CuHg₂InS₄ (Pmn2₁, orthorhombic)
functional: ML-HSE06 with spin-orbit coupling where it matters, averaged at 300 K, over all directions
average effective mass of holes with the HSE06 hybrid functional: 1.0 m_e

MgNi₃Ti₄O₁₂ (Im-3, cubic)
functional: ML-r2SCAN+U
valence-band hole effective mass: 2.6 m_e